Estimates, from a fitted model

# ML-estimated polycrystalline bulk modulus [GPa]; ML-estimated melting point [kelvin]; ML-estimated formation enthalpy [eV/at.]; ML-estimated tensile modulus [GPa]; ML-estimated thermal conductivity κ [W/(m K)]
SiTa, 217 2389 -0.51 300 25.3
Ce$_{2}$TiNbAuC$_{5}$, 171 2193 -0.57 210 8.6
ClTeTi, 27.4 1157 -1.3 46 2.07
Cs$_{2}$Mg$_{3}$P$_{4}$H$_{4}$O$_{16}$ (P2$_{1}$/c), 42.8 1048 -2.5 73 1.56
NaCaMg2Cl7, 27.6 834 -2.3 32 1.25
Tm$_{0.5}$Yb$_{0.5}$H$_{3}$O$_{3}$, 71 1016 -2.1 100 2.90
Ba$_{0.92}$Ni$_{4}$Sb$_{4}$Sn$_{8}$, 82 1043 -0.33 110 19.0
MnTl, 48.1 994 0.12 66 12.2
BaSi9Fe2, 110 1437 -0.27 190 5.2
NaMnV$_{0.16}$Ge$_{1.84}$O$_{6}$, 93 1352 -2.1 110 3.13
Rh$_{1.12}$Sr$_{0.1}$Te$_{2}$, 100 1412 -0.50 120 5.2
Hf4GaN3, 225 2640 -1.6 300 13.5
HfMnO$_{3}$ (R-3), 169 2107 -3.1 180 4.51
SiWO4, 170 1660 -2.5 240 8.9
Si$_{12}$Yb, 91 1274 -0.10 130 12.8
CaHF, 62 1420 -2.5 100 4.96
KNb$_{0.69}$Ta$_{0.31}$O$_{3}$, 143 1761 -2.8 200 4.60
K$_{3}$MnN$_{4}$, 30.3 885 -0.24 35 2.39
Ba$_{0.73}$Fe$_{2.27}$O$_{4}$ (Fd-3m), 116 1730 -2.0 120 4.07
MgH2SeO5, 47.9 836 -1.5 79 2.73
ErB4W, 238 2677 -0.65 440 12.7
Mg$_{0.98}$Sb$_{0.02}$O$_{2}$H$_{2}$, 39.5 1018 -1.9 80 14.2
GdO2, 160 2426 -3.3 170 5.3
MnV4Se7.85Te0.15, 60 1345 -0.9 74 1.99